# Machine-learning estimates for possibly hypothetical materials (not calculations)

ML-r2SCAN+rVV10 run on 2L-YVSe4 (remark: this method failed a lab check) finished: W_sep = 0.28 J/m2
ML-r2SCAN+rVV10 run on 2L-CaI2(H2O)2 (remark: this method failed a lab check) finished: W_sep = 0.33 J/m2
ML-r2SCAN+rVV10 run on bilayer ZrNI (space group 59) (remark: this method failed a lab check) finished: W_sep = 0.26 J/m2
ML-r2SCAN+rVV10 run on 2L-Bi2Se2Te (remark: this method failed a lab check) finished: W_sep = 0.29 J/m2
ML-r2SCAN+rVV10 run on 2L-HfNI (remark: this method failed a lab check) finished: W_sep = 0.28 J/m2
ML-r2SCAN+rVV10 run on 2L-SbGe2I2 (remark: this method failed a lab check) finished: W_sep = 0.26 J/m2
ML-r2SCAN+rVV10 run on bilayer SiP (remark: this method failed a lab check) finished: W_sep = 0.25 J/m2
ML-r2SCAN+rVV10 run on bilayer HfTeS (remark: this method failed a lab check) finished: W_sep = 0.28 J/m2
ML-r2SCAN+rVV10 run on 3R-SeS2 bilayer (remark: this method failed a lab check) finished: W_sep = 0.26 J/m2
ML-r2SCAN+rVV10 run on bilayer YTe2Se (remark: this method failed a lab check) finished: W_sep = 0.39 J/m2
ML-r2SCAN+rVV10 run on 2L-ScBr3 (remark: this method failed a lab check) finished: W_sep = 0.18 J/m2
ML-r2SCAN+rVV10 run on 2L-InSCl (remark: this method failed a lab check) finished: W_sep = 0.21 J/m2
ML-r2SCAN+rVV10 run on 2L-SrPS3 (remark: this method failed a lab check) finished: W_sep = 0.23 J/m2
ML-r2SCAN+rVV10 run on bilayer LiOH (remark: this method failed a lab check) finished: W_sep = 0.31 J/m2
ML-r2SCAN+rVV10 run on bilayer SiO2 (remark: this method failed a lab check) finished: W_sep = 0.25 J/m2
ML-r2SCAN+rVV10 run on bilayer WO2Br2 (remark: this method failed a lab check) finished: W_sep = 0.24 J/m2
ML-r2SCAN+rVV10 run on 2L-HgCl2 (remark: this method failed a lab check) finished: W_sep = 0.27 J/m2
ML-r2SCAN+rVV10 run on 2L-Nb2LiS4 (remark: this method failed a lab check) finished: W_sep = 0.39 J/m2
ML-r2SCAN+rVV10 run on 2L-NbNiSe5 (remark: this method failed a lab check) finished: W_sep = 0.35 J/m2
ML-r2SCAN+rVV10 run on 2L-NbRuS4 (remark: this method failed a lab check) finished: W_sep = 0.37 J/m2
ML-r2SCAN+rVV10 run on 2L-Ca2N (remark: this method failed a lab check) finished: W_sep = 0.50 J/m2
ML-r2SCAN+rVV10 run on 2L-CrTe3 (remark: this method failed a lab check) finished: W_sep = 0.42 J/m2
ML-r2SCAN+rVV10 run on bilayer CrBr3 (remark: this method failed a lab check) finished: W_sep = 0.20 J/m2
ML-r2SCAN+rVV10 run on 2L-ZrTiSe4 (remark: this method failed a lab check) finished: W_sep = 0.31 J/m2